Estimated by a model fitted to DFT

Formula; Functional; Work of separation W_sep [J m-2]
RbTmO2(10-11) on a PrScO3(100) substrate; surrogate r2SCAN+rVV10; 1.3